# Approximate values from a learned model for possibly hypothetical materials (not first-principles results)

Crystal	Symmetry	Theory	Mean phonon frequency [cm-1]
Rb₃MnCl₅	I4/mcm	ML-r²SCAN	116
MgCdS2	P-4m2	ML-r²SCAN+rVV10	212
AgIn₅S₈	Pmma	ML-r²SCAN	184
Y₄GeIn	F4̄3m	ML-r²SCAN	118
Ag₂TiGeS₄	Pc	ML-r²SCAN	181
BeSnO2	I-42d	ML-r²SCAN	409
NdAlO₃	Pnma	ML-r²SCAN	387
Ag₂ZnCTe₄	P4̄2₁m	ML-r²SCAN+rVV10	160
BaGe₃Se₄	Pm	ML-r²SCAN+rVV10	124
Ni₄BiAl	P1̄	ML-r²SCAN	183
Sc3Cu3Sb4	I-43d	ML-r²SCAN	145
Mn3BCNCl2	Pnma	ML-r²SCAN	349
Sr₂Fe₁₀Ni₂MoO₂₂	Cc	ML-r²SCAN+U	352
YbBr	P2₁/m	ML-r²SCAN+rVV10	92
CaNiZr₃O₈	C2/c	ML-r²SCAN+U	346
BaAg₂ZrS₄	I222	ML-r²SCAN+rVV10	160